Machine-learning estimates, not calculations

* tetragonal CrO2(100) covered by orthorhombic Cu2GeTe3(010): ML-r²SCAN+rVV10 W_sep 0.9 J/m^2
* monoclinic Ir4Si5(100) covered by fcc Pt(111): ML-r²SCAN+rVV10 W_sep 3.5 J/m^2
* I4/mmm Sr2ZnN2(001) on I41/a CaZnF4(112): ML-r²SCAN+rVV10 W_sep 0.7 J/m^2
* trigonal MgO2H2(0001) covered by fergusonite GdNbO4(010): ML-r²SCAN+rVV10 W_sep 0.4 J/m^2